Estimated by a model fitted to DFT

* orthorhombic PtGe2 (101)/cubic HfN (100): estimated r2SCAN+rVV10 work of separation 2.4 J m⁻²
* Na (110) on monoclinic tungsten trioxide-structured WO3 (010): estimated r2SCAN+rVV10 (remark: this method failed a lab check: a work of adhesion's change between two substrates) work of separation 1.7 J m⁻²
* Pm-3m ScPd3(111) on P-3m1 SnS2(0001): estimated r2SCAN+rVV10 (remark: this method failed a lab check: work of separation) work of separation 1.5 J m⁻²
* cubic BaMoO3 (111)/cubic TlBr (110): estimated r2SCAN+rVV10 (remark: this method failed a lab check: work of separation) work of separation 1.2 J m⁻²
* I4/mmm XeF2(101) on P42/nmc HgI2(001): estimated r2SCAN+rVV10 work of separation 0.1 J m⁻²
* Bi (0001) on rutile-structured OsO2 (110): estimated r2SCAN+rVV10 (remark: this method has passed no lab check, and failed one on pairs that react) work of separation 1 J m⁻²
* trigonal Co2AlSi2 (01-11)/tetragonal V3B2 (100): estimated r2SCAN+rVV10 work of separation 4.9 J m⁻²
* Fd-3m LaMg2(100) on R-3m RbNdS2(10-14): estimated r2SCAN+rVV10 (remark: this method failed a lab check: work of separation) work of separation 0.9 J m⁻²
* P4/nmm CuMnAs(001) on Pa-3 CuS2(100): estimated r2SCAN+rVV10 work of separation 2 J m⁻²
* hexagonal YCu5 (10-10)/hexagonal Ta2AlC (0001): estimated r2SCAN+rVV10 work of separation 3.9 J m⁻²
* orthorhombic BaPd (111)/cubic TiC (100): estimated r2SCAN+rVV10 work of separation 1.5 J m⁻²
* P4/nmm PrOI(001) on Fd-3m ZnCr2O4(100): estimated r2SCAN+rVV10 work of separation 0.7 J m⁻²